Estimates from a network trained on simulations for known or invented materials.

ML-r²SCAN run on (0001)-oriented Nb4VCo3 surface [P-31m] finished: work function = 3.8 eV
ML-r²SCAN run on Ge5In3 [I4/mcm] finished: mean linear thermal expansion at 300 K = 18 ppm/K
ML-r²SCAN run on SiO2/HfO2 (amorphous, oxide dipole layer with Ba/Nd = 75/25) (remark: a learned potential made the glass; this method failed a lab check; the HfO2 is largely crystalline) finished: threshold shift = -1.20 V
ML-r2SCAN+rVV10 with HSE06 band edges run on Fd-3m Pd13Te3(110) on P63mc CdSe(0001)A (remark: this method failed a lab check) finished: electron barrier = 0.3 eV
ML-r2SCAN+rVV10 run on amorphous 59.2HfO2–20.4Ta2O5–20.4La2O3 (mol%) (remark: a learned potential made the glass) finished: formation energy = -3.6 eV/atom
an ML model of the study of adsorption in HSE06+D4 (starting from r2SCAN's structures) run on (010)-oriented Ag4MgGe2Te7 surface [Cc] finished: adsorption energy of CO by HSE06+D4 = -0.5 eV
ML-r²SCAN run on LuNi2CuAl2 [P1] finished: resistivity at 300 K = 17 μΩ cm
ML-r2SCAN with HSE06 band edges run on GaAlP2 [R3m], Be-on-Al substitution (remark: further charges may be stable) finished: transition level above valence band (0/-1) = 0.0 eV
ML-r2SCAN+rVV10 with HSE06 band edges run on Rh (001)/Li2O (111) interface finished: electron barrier = 4.4 eV
ML-r²SCAN run on Hf3Ti2Si3B [P6_3/mcm] finished: estimated band gap = 0.0 eV
ML-r2SCAN+rVV10 with HSE06 band edges run on Pnma SrCaGe(100) on P-4m2 AlGaAs2(100) [zincblende (110)] finished: valence offset (film less substrate) = 0.6 eV
ML-r2SCAN+rVV10 run on Rb2TaCu3Se2S5 [Cmc21], (110) surface finished: surface energy = 0.3 J/m²